Machine-learning estimates, not calculations

crystal  space group  case  theory  remark  result
monoclinic HfO2  P21/c  P on Hf's site next to Si on Hf's site  ML-predicted HSE06  shallow levels aren't counted  transition level above valence band (-3/-4) 5.37 eV
4H-silicon carbide  P6₃mc  complex formed by carbon-site tin and carbon-site lithium (Sn_{C}–Li_{C})  surrogate HSE06  -  binding energy (positive if they attract) (Li_C(-1) + Sn_C(0) → Li_C–Sn_C(-1)) 1.61 eV